Estimates for ideal, clean interfaces

{"compound": "Ta2AlC(0001) [P6_3/mmc] with a Ti2GaN(0001) [P6_3/mmc] overlayer", "method": "ML-predicted r²SCAN+rVV10", "work of separation [J/m²]": 5.97}
{"compound": "Ti2N(110) [P4_2/mnm] with a FeB(001) [Pnma] overlayer", "method": "ML-predicted r²SCAN+rVV10", "work of separation [J/m²]": 4.24}
{"compound": "Pb2O3(100) [P2_1/c] with a KBr(110) [Fm-3m] overlayer", "method": "ML-predicted r²SCAN+rVV10", "work of separation [J/m²]": 0.38}
{"compound": "N-terminated Ta2N(0001) covered by La(001)", "method": "ML-predicted r²SCAN+rVV10", "remark": "this method has passed no lab check, and failed one on pairs that react", "work of separation [J/m²]": 3.03}
{"compound": "AuI(001) [P4_2/ncm] with a HfO2(111) [Fm-3m] overlayer", "method": "ML-predicted r²SCAN+rVV10", "work of separation [J/m²]": 0.26}
{"compound": "Ti(0001) on HfO2(110) (polar orthorhombic hafnia structure)", "method": "ML-predicted r²SCAN+rVV10", "remark": "this method failed a lab check: a work of adhesion's change between two substrates", "work of separation [J/m²]": 2.71}
{"compound": "Si-terminated Mo3Si(110) covered by Zr(0001)", "method": "ML-predicted r²SCAN+rVV10", "remark": "this method has passed no lab check, and failed one on pairs that react", "work of separation [J/m²]": 4.11}
{"compound": "NbIr3(100) [Pm-3m] with a MoO2(001) [P4_2/mnm] overlayer", "method": "ML-predicted r²SCAN+rVV10", "work of separation [J/m²]": 2.96}